Predictions of a model fitted to DFT for materials that may not exist (not first-principles results).

## PtSi on 4H-SiC(000-1)
ML-r2SCAN meta-GGA results
γ_int: 1.34 J/m²

## NiP on AlGaN2(0001)
ML-r2SCAN meta-GGA results
γ_int: 1.41 J/m²

## V3Pt on CdSe(10-10)
ML-r2SCAN meta-GGA results
γ_int: 1.11 J/m²

## VZn3 on InP(100)
ML-r2SCAN meta-GGA results
γ_int: 0.68 J/m²

## PtIn2 on AlN(0001)
ML-r2SCAN meta-GGA results
γ_int: 2.25 J/m²

## V on InGaAs2(110)
ML-r2SCAN meta-GGA results
γ_int: 0.23 J/m²

## ScRe2 on Si(100)
ML-r2SCAN meta-GGA results
γ_int: 0.29 J/m²

## LaGa2 on diamond(100)
ML-r2SCAN meta-GGA results
γ_int: 4.08 J/m²

## NbCr2 on AlSb(001)
ML-r2SCAN meta-GGA results
γ_int: 0.88 J/m²

## NbRh3 on 4H-SiC(0001)
ML-r2SCAN meta-GGA results
γ_int: 0.73 J/m²

## PdH on GaN(10-10)
ML-r2SCAN meta-GGA results
γ_int: 0.83 J/m²

## HfGa3 on InAlAs2(001)
ML-r2SCAN meta-GGA results
γ_int: 0.75 J/m²

## V3Pt on GaP(100)
ML-r2SCAN meta-GGA results
γ_int: 0.69 J/m²

## HfSn on Ga2AsSb(001)
ML-r2SCAN meta-GGA results
γ_int: 0.27 J/m²

## PdSi on CdSe(0001)
ML-r2SCAN meta-GGA results
γ_int: 0.71 J/m²

## Hf5Si3 on O-terminated diamond(110)
ML-r2SCAN meta-GGA results
γ_int: -3.43 J/m²

## TaGe2 on ZnSe(110)
ML-r2SCAN meta-GGA results
γ_int: 1.22 J/m²

## Hf5Si3 on GaP(110)
ML-r2SCAN meta-GGA results
γ_int: 0.41 J/m²

## ScNiGa2 on InAlP2(001)
ML-r2SCAN meta-GGA results
γ_int: 0.14 J/m²

## Y2In on AlGaAs2(001)
ML-r2SCAN meta-GGA results
γ_int: -1.43 J/m²

## Pt2Si on 6H-SiC(0001)
ML-r2SCAN meta-GGA results
γ_int: 1.35 J/m²

## CaSi on F-terminated diamond(111)
ML-r2SCAN meta-GGA results
γ_int: -5.59 J/m²

## CoAl on diamond(100)
ML-r2SCAN meta-GGA results
γ_int: 4.06 J/m²

## NbIr on 6H-SiC(0001)
ML-r2SCAN meta-GGA results
γ_int: 1.08 J/m²